# Learned estimates of DFT results for materials that may not exist (not first-principles results)

Calculations on AgMg(110) bonded to rock salt-structured TaC(001) with ML-r²SCAN+rVV10 (remark: this method failed a lab check) yield a work of separation of 1.65 J/m².

With ML-r²SCAN+rVV10, we obtain for Al(001) bonded to tungsten carbide-structured MoC(101̄1) (remark: this method failed a lab check) a work of separation of 3.31 J/m².

Calculations on W(110) bonded to delafossite-structured CuAlO₂(011̄2) with ML-r²SCAN+rVV10 (remark: this method failed a lab check) yield a work of separation of 2.05 J/m².

Calculations on Cr(110) bonded to B-terminated aluminium diboride-structured VB₂(0001) with ML-r²SCAN+rVV10 (remark: this method failed a lab check) yield a work of separation of 5.18 J/m².

With ML-r²SCAN+rVV10, we obtain for Os(0001) bonded to rock salt-structured BaO(110) (remark: this method failed a lab check) a work of separation of 1.28 J/m².

Calculations on Ti(0001) bonded to W-terminated tungsten carbide-structured WC(0001) with ML-r²SCAN+rVV10 (remark: this method failed a lab check) yield a work of separation of 5.27 J/m².

With ML-r²SCAN+rVV10, we obtain for CoAl(110) bonded to C40-structured NbSi₂(112̄1) (remark: this method failed a lab check) a work of separation of 3.61 J/m².

Calculations on Ru(0001) on Mo2N(100) (anti-anatase structure) with ML-r²SCAN+rVV10 (remark: this method failed a lab check) yield a work of separation of 4.32 J/m².

With ML-r²SCAN+rVV10, we obtain for V(110) bonded to CuAl2-structured Ta₂Si(101) (remark: this method failed a lab check) a work of separation of 4.90 J/m².

With ML-r²SCAN+rVV10, we obtain for Ag(111) bonded to orthorhombic perovskite-structured YAlO₃(001) (remark: this method failed a lab check) a work of separation of 0.86 J/m².

With ML-r²SCAN+rVV10, we obtain for Al(111) bonded to thortveitite-structured Y₂Si₂O₇(110) (remark: this method failed a lab check) a work of separation of 0.84 J/m².

Calculations on Ce(001) on HfC(110) (rock salt structure) with ML-r²SCAN+rVV10 (remark: this method failed a lab check) yield a work of separation of 4.18 J/m².